ZnAsO3(0 1 0) surface (#2) / ML-r²SCAN / half the trace of the surface stress tensor (tensile positive): 0.32 N/m
cobalt(II) selenide(0 0 1) surface (#84) / ML-r²SCAN / half the trace of the surface stress tensor (tensile positive): 0.17 N/m
PbBiAl2O5F(1 0 0) surface (#84) / ML-r²SCAN / half the trace of the surface stress tensor (tensile positive): 0.35 N/m
Ca3Pd7B4(0 1 0) surface (#12) / ML-r²SCAN / half the trace of the surface stress tensor (tensile positive): 1.02 N/m
Rb3NaSiO4(1 0 0) surface (#14) / ML-r²SCAN / half the trace of the surface stress tensor (tensile positive): 0.40 N/m
Na6SnO5(0 0 1) surface (#107) / ML-r²SCAN / half the trace of the surface stress tensor (tensile positive): 0.54 N/m
VNi2(1 1 0) surface (#71) / ML-r²SCAN / half the trace of the surface stress tensor (tensile positive): 2.74 N/m
GaMoN3(11-20) surface (#161) / ML-r²SCAN / half the trace of the surface stress tensor (tensile positive): 2.25 N/m